Estimated by a model fitted to DFT

Calculations on cubic Ca(110) with a cubic ThN(111) overlayer with ML-predicted r2SCAN+rVV10 yield a work of separation of 1.7 J/m².
Calculations on tetragonal Zr$_3$GeO$_8$(101) with a tetragonal Ca$_4$Sb$_2$O(001) overlayer with ML-predicted r2SCAN+rVV10 yield a work of separation of 1.6 J/m².
Calculations on pyrochlore Gd$_2$Ti$_2$O$_7$(110) with a monoclinic TaSe$_3$(001) overlayer with ML-predicted r2SCAN+rVV10 (remark: this method failed a lab check: work of separation) yield a work of separation of 0.4 J/m².
With ML-predicted r2SCAN+rVV10, we obtain for Fm-3m HoAs(100) on Cmmm Ta5B6(010) a work of separation of 2.2 J/m².
Calculations on cubic Si(110) with a rhombohedral NaRhO$_2$(0001) overlayer with ML-predicted r2SCAN+rVV10 yield a work of separation of 0.9 J/m².
Calculations on P4/mmm FePd(101) on P-6m2 ZrTe(10-10) with ML-predicted r2SCAN+rVV10 yield a work of separation of 1.4 J/m².
Calculations on TiO$_2$(110) (P4$_2$/mnm) with a bcc Na(110) overlayer with ML-predicted r2SCAN+rVV10 (remark: this method failed a lab check: work of separation) yield a work of separation of 1.5 J/m².
Calculations on tetragonal NbPd$_3$(001) with a cubic LaSe(100) overlayer with ML-predicted r2SCAN+rVV10 yield a work of separation of 2.1 J/m².
With ML-predicted r2SCAN+rVV10, we obtain for tetragonal CdSiAs$_2$(110) with an orthorhombic Ca$_3$VN$_3$(001) overlayer a work of separation of 1.3 J/m².
With ML-predicted r2SCAN+rVV10, we obtain for hexagonal WB$_2$(0001) with an orthorhombic BaAg$_2$(011) overlayer a work of separation of 2.1 J/m².
With ML-predicted r2SCAN+rVV10, we obtain for hexagonal Nb$_2$GaC(10$\bar{1}$0) with a tetragonal Hf$_2$Si(001) overlayer a work of separation of 3.2 J/m².
Calculations on Fm-3m TaN(100) on R-3m KLaTe2(10-14) with ML-predicted r2SCAN+rVV10 (remark: this method failed a lab check: work of separation) yield a work of separation of 1 J/m².
With ML-predicted r2SCAN+rVV10, we obtain for the Pb(001)/rutile-structured TiO$_2$(101) interface (remark: this method failed a lab check: a work of adhesion's change between two substrates) a work of separation of 0.5 J/m².
Calculations on cubic YNiBi(110) with a tetragonal TiSb$_2$(101) overlayer with ML-predicted r2SCAN+rVV10 (remark: this method failed a lab check: work of separation) yield a work of separation of 1.8 J/m².
Calculations on MAX-phase Ti$_2$AlN(0001) with a tetragonal Pd$_4$Se(110) overlayer with ML-predicted r2SCAN+rVV10 yield a work of separation of 5.2 J/m².
With ML-predicted r2SCAN+rVV10, we obtain for hexagonal NbB$_2$(11$\bar{2}$0) with a bcc Li(100) overlayer a work of separation of 2.6 J/m².
With ML-predicted r2SCAN+rVV10, we obtain for rhombohedral AlF$_3$(01$\bar{1}$2) with a tetragonal PtS(101) overlayer a work of separation of 0.4 J/m².
With ML-predicted r2SCAN+rVV10, we obtain for trigonal ZrS$_2$(0001) with a tetragonal BaWO$_4$(101) overlayer a work of separation of 0.3 J/m².
Calculations on monoclinic HfTe$_3$(001) with a tetragonal Zr$_5$Te$_4$(110) overlayer with ML-predicted r2SCAN+rVV10 yield a work of separation of 0.8 J/m².
Calculations on the Ca(111)/S-terminated Ti$_2$SC(0001) interface with ML-predicted r2SCAN+rVV10 (remark: this method has passed no lab check, and failed one on pairs that react) yield a work of separation of 2.8 J/m².
Calculations on TaN(10$\bar{1}$0) (P$\bar{6}$2m) with a cubic HfB$_{12}$(100) overlayer with ML-predicted r2SCAN+rVV10 yield a work of separation of 4.4 J/m².
Calculations on cubic TbHg(111) with a hexagonal VP(10$\bar{1}$0) overlayer with ML-predicted r2SCAN+rVV10 yield a work of separation of 2.6 J/m².
Calculations on tetragonal Sn(101) with a B2 ErMg(100) overlayer with ML-predicted r2SCAN+rVV10 yield a work of separation of 2.5 J/m².
With ML-predicted r2SCAN+rVV10, we obtain for hexagonal Al$_5$C$_3$N(0001) with a cubic GaN(111)B overlayer a work of separation of 2.2 J/m².
With ML-predicted r2SCAN+rVV10, we obtain for α-SrTa$_2$O$_6$(100) with a rutile CoF$_2$(100) overlayer a work of separation of 1.2 J/m².
Calculations on hexagonal BN(0001) with a cubic ThN(100) overlayer with ML-predicted r2SCAN+rVV10 (remark: this method failed a lab check: work of separation) yield a work of separation of 0.7 J/m².
Calculations on I4/mcm CoSn2(101) on P4/nmm ZrS(001) with ML-predicted r2SCAN+rVV10 yield a work of separation of 0.6 J/m².
Calculations on hexagonal Tm(10$\bar{1}$1) with a cubic V$_3$Sb(111) overlayer with ML-predicted r2SCAN+rVV10 yield a work of separation of 3.1 J/m².
Calculations on rhombohedral RbNdSe$_2$(0001) with a hexagonal WC(11$\bar{2}$0) overlayer with ML-predicted r2SCAN+rVV10 (remark: this method failed a lab check: work of separation) yield a work of separation of 0.4 J/m².
Calculations on L10 NbIr(110) with a CsCl-type LiTl(110) overlayer with ML-predicted r2SCAN+rVV10 yield a work of separation of 2.4 J/m².
With ML-predicted r2SCAN+rVV10, we obtain for bcc Nb(110) with a hexagonal NdGa$_2$(0001) overlayer a work of separation of 3.3 J/m².
With ML-predicted r2SCAN+rVV10, we obtain for cubic SrN$_2$O$_6$(110) with a cubic ScPdSb(110) overlayer a work of separation of 0.8 J/m².